Estimates, from a fitted model

Columns: ML-estimated shear modulus [GPa]; ML-estimated mean atomic volume [Å³]
hafnium monohydride 62 12.2
CaLa2In2O7 62 14.3
SrEu2 7.6 50
ZrMg 32 23
orthorhombic BeAl1.98Cr0.02O4 [Pnma] 160 8.1
Nd3Ga5 48 23
cubic SrPO3 [Pm-3m] 39 14.3
GdY(SbO4)2 61 13.2
Cr0.99Ni0.01HO2 100 8.1
KZnCl3 9 26
Nb3.4Ge0.6 74 17.6
AlCr6C4Si 110 10.2
hexagonal Ti4AlO3 [P63/mmc] 100 11.6
Mn12B6W 140 9.7
Co0.64Mg0.36Sb2O4 26 14.9
TlCoF3 35 14.2
LiPrSe2O8 32 13.2
cubic HfC0.9702Si0.0098 [Fm-3m] 190 12.8
Al0.8Co5.8Ni0.52W0.88 100 11.5
Zr3Si0.51Ge0.49C2 120 15.0
FePtC 74 11.4
Ta0.25W0.75 140 16.3
F3LiNi 45 10.0
tetragonal Si0.94Al0.06O1.984H0.019 [P42/mnm] 200 8.0
cadmium peroxide 41 12.4
La2AlSe9 19 27
LiFe0.41Cu0.59As 31 15.5
Mn2.8Pd0.2In 45 15.9
V4Zn2CdSnO15 34 13.5
cubic TaC0.735Ag0.245 [Fm-3m] 120 12.9
In0.99Ca0.01CrO3 100 10.5
cubic Ru0.96Hf0.04S1.9 [Pa-3] 130 14.8